Surrogate-model predictions

compound	space group	system	method	remark	result
zinc-blende InP	F-43m	Ag on In's site next to Zn on In's site	surrogate HSE06	shallow levels aren't counted	(-/2-) level's depth below the conduction band minimum 0.83 eV
4H-carborundum	-	Li_C-Be_Si complex	ML-HSE06	shallow levels aren't counted	(0/-) level relative to the valence band maximum 1.49 eV
β-trisilicon tetranitride	-	O_i-C_i complex	estimated HSE06	shallow levels aren't counted	(2-/4-) level relative to the valence band maximum 5.01 eV
wurtzite GaN	P63mc	Be on Ga's site next to Mo on Ga's site	surrogate HSE06	-	pairing energy for p-type limit, E_F = E_v (energy released on pairing) 1 eV
monoclinic HfO2	P21/c	Fe on Hf's site next to Nb on Hf's site	ML-predicted HSE06	-	pairing energy for E_F = E_v + E_g/2 (energy released on pairing) 0.3 eV
monoclinic ordered Hf0.5Zr0.5O2	Pc, monoclinic	Si_Hf-Ga_Zr complex, ordered alloy phase	surrogate HSE06	-	pairing energy for (Ga_Zr–Si_Hf)′′′ formed from Ga_Zr′ + Si_Hf′′ (energy released on pairing) 0.11 eV
cubic carbon	Fd-3m, cubic	Na_i-As_C complex	surrogate HSE06	-	pairing energy for (As_C–Na_i)× formed from As_C× + Na_i• + e⁻ (energy released on pairing) 1.62 eV
wurtzite aluminium nitride	P63mc, hexagonal	Ca_Al-As_N complex	estimated HSE06	-	pairing energy for (As_N–Ca_Al)•• formed from As_N•• + Ca_Al× (energy released on pairing) 1.99 eV
alpha-tin(II) oxide	P4/nmm, tetragonal	Si_Sn-Cu_Sn complex	ML-predicted HSE06	-	pairing energy for (Cu_Sn–Si_Sn)′ formed from Cu_Sn′ + Si_Sn× (energy released on pairing) 0.13 eV
c-elemental silicon	-	Na_i-N_i complex	ML-HSE06	shallow levels aren't counted	(2+/+) level relative to the valence band maximum 0.06 eV
rutile germanium(IV) oxide	P42/mnm, tetragonal	interstitial Fe (Fe_i) diffusion, 3+ charge state	surrogate HSE06	-	migration barrier 0.76 eV
baddeleyite (zirconium(IV) oxide)	-	Hf_Zr-As_Zr complex	surrogate HSE06	-	pairing energy for (As_Zr–Hf_Zr)′ formed from As_Zr′ + Hf_Zr× (energy released on pairing) 0.02 eV